## melt-quenched amorphous W₈₈C₈N₄ (2.420 g/cc)
ML-r2SCAN+rVV10 results
remark: a learned potential made the glass
E: 287 GPa

## I41/amd ScPO4(110) on C2/m Sc2Si2O7(110)
ML-r2SCAN+rVV10 results
remark: this method failed a lab check
interface separation energy: 1.3 J/m²

## FeVCu₄Mg₂ in P4/mmm
ML-DFT-r2SCAN results
ωp: 3.4 eV

## melt-quenched amorphous Ta₀.₆₇Si₀.₃₃O₂.₀₆₆N₀.₁₈
an ML model of a learned potential results
dens.: 5.4 g/cc

## Y₂SbO₆ in P1̄
ML-DFT-r2SCAN results
E_f: -2.8 eV per atom

## amorphous Ge0.9Ga0.1O1.95 on GaN
ML-r2SCAN with hybrid band edges results
remark: a learned potential made the glass; this method failed a lab check
conduction-band edge of the insulator above that of the semiconductor: 0.9 eV

## a-Ni₆₉Mg₂₃P₈
ML-DFT-r2SCAN results
remark: a learned potential made the glass
formation energy per atom: -0.2 eV per atom

## NiCaO₂ in I4₁/amd, chlorine atom occupying an oxygen lattice site
ML-DFT-HSE06 results
remark: further charges may be stable
(+/0) defect level above the top of the valence band: 3.7 eV